Rough figures, taken from calculations and perturbed at random.

Result for the (Ga(In)–V(In)) defect complex in bixbyite indium(III) oxide (Ia-3, No. 206), approximate HSE level, binding energy for neutral pair from neutral constituents (energy cost of separating the pair): about 0.76 eV.
Approximate HSE puts the binding energy for neutral pair from neutral constituents (energy cost of separating the pair) for the (P(Si)–N(i)) defect complex in 4H-silicon carbide (remark: N_i can rearrange into a lower defect) at about 1.9 eV.
The approximate HSE binding energy for neutral pair from neutral constituents (energy cost of separating the pair) for the (C(O)–La(Zr)) defect complex in monoclinic zirconium dioxide (P21/c, No. 14) is about 3.18 eV.
For the (V(Si)–H(i)) defect complex in diamond cubic silicon, we find the approximate HSE binding energy for neutral pair from neutral constituents (energy cost of separating the pair) to be 1.9 eV.
In the approximate HSE description of the (Ge(Si)–Ge(Si)) defect complex in alpha-quartz silicon dioxide (P3221, No. 154), the binding energy for neutral pair from neutral constituents (energy cost of separating the pair) is -0.1 eV.
The entry for the (C(Ge)–Ga(Ge)) defect complex in α-germanium records the approximate HSE binding energy for neutral pair from neutral constituents (energy cost of separating the pair) as 0.09 eV.
Approximate HSE predicts the binding energy for neutral pair from neutral constituents (energy cost of separating the pair) for the (C(N)–F(i)) defect complex in wurtzite gallium(III) nitride (remark: C_N–F_i can rearrange into a lower defect; F_i can rearrange into a lower defect) to be 1.5 eV.
Approximate HSE puts the binding energy for neutral pair from neutral constituents (energy cost of separating the pair) for the (Na(Sr)–Sc(Ti)) defect complex in tetragonal STO (I4/mcm, No. 140) (remark: sensitive to the host's soft mode; the perfect host can distort, which the reference lacks; the host may rearrange around Na_Sr–Sc_Ti(0)) at 0.61 eV.
We consider Al on Ga's site next to Sc on Ga's site in wurtzite GaN (P63mc), for which the approximate HSE binding energy for neutral pair from neutral constituents (energy cost of separating the pair) is about -0.10 eV.
Question: For the (As(Si)–Ge(Si)) defect complex in silicon-I, what is the binding energy for neutral pair from neutral constituents (energy cost of separating the pair) in approximate HSE? Answer: about -0.23 eV.
Checked the approximate HSE binding energy for neutral pair from neutral constituents (energy cost of separating the pair) for the (Ge(C)–C(i)) defect complex in cubic diamond (carbon) and got about 1.75 eV.
Turning to the (N(S)–V(S)) defect complex in molybdenite (molybdenum disulphide) (P63/mmc, No. 194), the approximate HSE binding energy for neutral pair from neutral constituents (energy cost of separating the pair) amounts to 0.91 eV.
Turning to S on C's site next to a vacancy of C in C (Fd-3m), the approximate HSE binding energy for neutral pair from neutral constituents (energy cost of separating the pair) amounts to about 11.0 eV.
The binding energy for neutral pair from neutral constituents (energy cost of separating the pair) that approximate HSE assigns to the (V(Al)–H(i)) defect complex in corundum (aluminum oxide) (remark: v_Al can rearrange into a lower defect) is 7.06 eV.
